Task: estimate the ML-r2SCAN+rVV10 with HSE06 band edges result for Ni(001) on ZnTiO3(0001) (ilmenite structure).
Answer: Φ_Bn 1.80 eV

Q: What does ML-r2SCAN+rVV10 with HSE06 band edges give for Zn(0001) in contact with ScPO₄(100)?
A: The Φ_Bn is 1.70 eV.

Task: estimate the ML-r2SCAN+rVV10 with HSE06 band edges result for In(101) in contact with NaTaO₃(010).
Answer: Φ_Bn 0.29 eV

Task: estimate the ML-r2SCAN+rVV10 with HSE06 band edges result for Ru(0001) in contact with TeO₂(101).
Answer: Φ_Bn 1.83 eV

Q: What does ML-r2SCAN+rVV10 with HSE06 band edges give for Ni(111) in contact with Sr₂TiO₄(001)?
A: The Φ_Bn is 0.77 eV.

Q: What does ML-r2SCAN+rVV10 with HSE06 band edges give for Cu(111) in contact with YF₃(010)?
A: The Φ_Bn is 3.97 eV.

Task: estimate the ML-r2SCAN+rVV10 with HSE06 band edges result for CuPd(110) in contact with CaWO₄(001).
Answer: Φ_Bn 1.49 eV

Q: What does ML-r2SCAN+rVV10 with HSE06 band edges give for RuAl(110) in contact with corundum-structured Ga₂O₃(112̄0)?
A: The Φ_Bn is 0.64 eV.

Task: estimate the ML-r2SCAN+rVV10 with HSE06 band edges result for Re(0001) in contact with LiYF₄(101).
Answer: Φ_Bn 4.19 eV

Q: What does ML-r2SCAN+rVV10 with HSE06 band edges give for Fe(110) in contact with MgSiN₂(010)?
A: The Φ_Bn is 2.69 eV.

Task: estimate the ML-r2SCAN+rVV10 with HSE06 band edges result for W(110) in contact with Sr-terminated SrHfO₃(010).
Answer: Φ_Bn 1.61 eV

Q: What does ML-r2SCAN+rVV10 with HSE06 band edges give for Pd(111) on Ti-ended CaTiO3(010) (orthorhombic perovskite structure)?
A: The Φ_Bn is 1.00 eV.